Within ML-HSE06, tetragonal Cs6SI4 (No. 128) is found to have an electronic permittivity of 2.9.